ML estimates for materials that may not exist:

crystal; symmetry; theory; optical reflectivity R at 550 nm [%]
Cu2PdSe3; C2/m; ML-r2SCAN meta-GGA; 53
Sr2Pd3Hf; P63/mmc; ML-r2SCAN meta-GGA; 49
Sr4ZrNi3PoPt; P-1; ML-r2SCAN meta-GGA; 43
PdCoSr; I4mm; ML-r2SCAN meta-GGA; 50
Ti3CrZn2; Immm; ML-r2SCAN meta-GGA; 55
Zr3Ni2Pd; P4/mmm; ML-r2SCAN meta-GGA; 44
Ba12Al3Au3C4; I4/mmm; ML-r2SCAN meta-GGA; 39
NpNi2As2; I4/mmm; ML-r2SCAN meta-GGA; 49